1. cubic V6Ru7Ga16 (space group #225): ML-r2SCAN Im ε_inter at ħω = 0.5 eV 73
2. monoclinic WHfTa2C4 (space group #10): ML-r2SCAN vt 3.89 km s⁻¹
3. MgW(PO4)2 (space group P21/m): ML-HSE06 reflectivity below the band gap 0.072
4. orthorhombic SrPd6Rh6 (space group #71): ML-r2SCAN width of the hyperbolic region 0.000 eV
5. orthorhombic polytetrafluoroethylene (space group #62): ML-r2SCAN+rVV10 shifted to the HSE06 gap estimated energy difference ΔE (absorption onset minus band gap) 0.223 eV
6. monoclinic SrIn3B9Te2O23 (space group #14): ML-r2SCAN zero-point energy 103 meV per atom
7. triclinic Co3Sb6C3N6O4F13 (space group #2): ML-r2SCAN+rVV10 hydrostatic pressure coefficient of the energy gap -64 meV/GPa
8. monoclinic Ba2LaCu4O8 (space group #7): ML-r2SCAN highest magnetic moment on any atom 0.50 Bohr magnetons